TiPt3/Si(110)
functional: ML-DFT (r2SCAN)
specific interface energy γ_i: -0.09 J/m2

cubic AlP(111)A contacted by hexagonal Zr(0001)
functional: ML-r2SCAN+rVV10 with HSE06 band edges
remark: this method failed a lab check
electron injection barrier: 0.58 eV

amorphous Ta72Ge15B13
functional: ML-DFT (r2SCAN)
remark: a learned potential made the glass; the modulus is about 15% above a fully relaxed glass's
tensile modulus: 182 GPa

Ni3Al on a SiO2 substrate
functional: ML-DFT (r2SCAN)
remark: a learned potential made the glass
unrelaxed interfacial separation energy per unit area: 0.72 J/m2

NaIrPbH6 (sodium iridium lead hydride) in No. 216, neutral sodium vacancy defect (Vac_Na), Na-rich limit
functional: ML-DFT (r2SCAN)
defect formation enthalpy ΔH_f: 2.69 eV

CdZn7Se8 in F-43m, (100) surface
functional: an ML model of the study of adsorption in HSE06 (starting from r2SCAN's structures)
energy of sulfur adsorption with the Heyd–Scuseria–Ernzerhof (HSE06) functional: 0.93 eV

SrMgSnN2F2 in No. 166
functional: ML-hybrid DFT (HSE06)
predicted E_g: 2.81 eV

P21/c Bi2O3(010) on Pnma MoO3(100)
functional: ML-r2SCAN+rVV10 with HSE06 band edges
band offset VBM(film) − VBM(substrate): 2.55 eV

SrCeAsO in P63mc
functional: ML-DFT (r2SCAN)
static k value: 19.8

VNS in No. 166, (02-21) surface plane
functional: ML-DFT (r2SCAN)
surface energy σ: 0.39 J/m2

La2ScPdGa in Cmmm
functional: ML-DFT (r2SCAN)
predicted E_g: 0.00 eV

MgRhGe (magnesium rhodium germanide) in No. 139, (101) surface plane
functional: ML-DFT (r2SCAN)
meta-GGA (r2SCAN) adsorption energy for *F: -2.00 eV